Machine-learning estimates, not calculations

We ran ML-r2SCAN+rVV10 on cubic Mo3Ge(110) on top of cubic Cs2SnCl6(110) (remark: this method failed a lab check: work of separation) and found that its ideal work of separation (W_sep) is 1.41 J m⁻².

When rhombohedral Ti2O3(0001) on top of cubic YNiBi(110) is calculated with ML-r2SCAN+rVV10 (remark: this method failed a lab check: work of separation), the ideal work of separation (W_sep) is 1.88 J m⁻².

When tetragonal CuAu(001) on top of hexagonal WN(10-10) is calculated with ML-r2SCAN+rVV10, the ideal work of separation (W_sep) is 2.71 J m⁻².

We ran ML-r2SCAN+rVV10 on monoclinic Co2Al9(001) on top of MAX-phase V2GaC(0001) and found that its ideal work of separation (W_sep) is 4.34 J m⁻².

When cubic Mo3Ge(100) on top of orthorhombic NiGe(001) is calculated with ML-r2SCAN+rVV10, the ideal work of separation (W_sep) is 3.42 J m⁻².

When orthorhombic ZrSi(001) on top of α-Ta(110) is calculated with ML-r2SCAN+rVV10, the ideal work of separation (W_sep) is 3.69 J m⁻².

When tetragonal VNi3(001) on top of CsCl-type NdZn(110) is calculated with ML-r2SCAN+rVV10, the ideal work of separation (W_sep) is 3.36 J m⁻².

When Fm-3m Ag(100) on Pm-3m ScRh3(100) is calculated with ML-r2SCAN+rVV10, the ideal work of separation (W_sep) is 3.02 J m⁻².

We ran ML-r2SCAN+rVV10 on P63/mmc Re(0001) on Fd-3m LaPt2(110) and found that its ideal work of separation (W_sep) is 3.41 J m⁻².

We ran ML-r2SCAN+rVV10 on Pm-3m FeNi3(100) on P21/c LaVO4(001) (remark: this method failed a lab check: work of separation) and found that its ideal work of separation (W_sep) is 1.54 J m⁻².

We ran ML-r2SCAN+rVV10 on P4/nmm TaMoN(001) on Cmcm TaB(001) and found that its ideal work of separation (W_sep) is 3.22 J m⁻².

When Im-3m Cr(111) on C2/m Ta2Te3(20-1) is calculated with ML-r2SCAN+rVV10, the ideal work of separation (W_sep) is 1.48 J m⁻².

We ran ML-r2SCAN+rVV10 on monoclinic Pt3Si(110) on top of tetragonal MnPd(001) and found that its ideal work of separation (W_sep) is 3.95 J m⁻².

When hexagonal Tc(10-11) on top of cubic Mo3Si(100) is calculated with ML-r2SCAN+rVV10, the ideal work of separation (W_sep) is 5.2 J m⁻².

We ran ML-r2SCAN+rVV10 on cubic GeTe(111) on top of rhombohedral TlBiS2(0001) and found that its ideal work of separation (W_sep) is 0.51 J m⁻².

When cubic Sc3InN(100) on top of cubic Mo3Ga(100) is calculated with ML-r2SCAN+rVV10, the ideal work of separation (W_sep) is 3.07 J m⁻².

We ran ML-r2SCAN+rVV10 on orthorhombic V3B4(110) on top of tetragonal Ca4Sb2O(001) (remark: this method failed a lab check: work of separation) and found that its ideal work of separation (W_sep) is 1.33 J m⁻².

When Pm-3m Ni3Si(111) on F-43m BAs(110) is calculated with ML-r2SCAN+rVV10 (remark: this method failed a lab check: work of separation), the ideal work of separation (W_sep) is 2.3 J m⁻².

We ran ML-r2SCAN+rVV10 on orthorhombic CaTi2O4(001) on top of cubic Nb3Pt(110) and found that its ideal work of separation (W_sep) is 2.78 J m⁻².

We ran ML-r2SCAN+rVV10 on Pm-3n W(100) on Pnma TiB(001) and found that its ideal work of separation (W_sep) is 5.03 J m⁻².

When hexagonal WC(10-10) on top of hexagonal Be(0001) is calculated with ML-r2SCAN+rVV10, the ideal work of separation (W_sep) is 4 J m⁻².

We ran ML-r2SCAN+rVV10 on cubic FeNi3(110) on top of tetragonal Nb3Si2(110) and found that its ideal work of separation (W_sep) is 5.15 J m⁻².

When Fm-3m CoSi2(111) on Im-3m Fe(110) is calculated with ML-r2SCAN+rVV10, the ideal work of separation (W_sep) is 4.22 J m⁻².

We ran ML-r2SCAN+rVV10 on monoclinic TaSe3(001) on top of orthorhombic Cu2GeTe3(010) and found that its ideal work of separation (W_sep) is 0.32 J m⁻².